Estimates from a network trained on simulations for known or invented materials (not simulated directly).

crystal, space group, functional, formation enthalpy [eV/atom]
Al3NiH2C4N5, P-1, ML-DFT-r2SCAN, -0.4
Gd2SO2, P-3m1, ML-r2SCAN+rVV10, -3.5
IrOF2, Pca21, ML-r2SCAN+rVV10, -1.3
Na3Sr5Mn4O9, I222, ML-DFT-HSE06, -2.0